Estimates for ideal, clean interfaces

[ML-r2SCAN+rVV10] fcc Cu(110)/tetragonal AlGaAs2(100) [zincblende (110)] (remark: this method failed a lab check: work of separation): W_sep = 1.74 J m-2
[ML-r2SCAN+rVV10] chalcopyrite CaGeN2(100)/tetragonal AcOBr(001): W_sep = 0.62 J m-2
[ML-r2SCAN+rVV10] Pm-3n W(100) on P-3m1 Nd2O2S(0001) (remark: this method failed a lab check: work of separation): W_sep = 2.07 J m-2
[ML-r2SCAN+rVV10] trigonal Ti3O(10-11)/CrSi2-type NbGe2(10-10): W_sep = 3.96 J m-2
[ML-r2SCAN+rVV10] trigonal Sb2Te(0001)/antifluorite Rh2P(111): W_sep = 1.48 J m-2
[ML-r2SCAN+rVV10] cubic Laves phase PrMg2(100)/cation-ordered rock-salt Li3NbO4(100) (remark: this method failed a lab check: work of separation): W_sep = 1.07 J m-2
[ML-r2SCAN+rVV10] Fm-3m Th(100) on Fd-3m Ge(100) (remark: this method failed a lab check: work of separation): W_sep = 2.68 J m-2
[ML-r2SCAN+rVV10] orthorhombic Ni2Si(001)/hexagonal CuS(0001): W_sep = 2.01 J m-2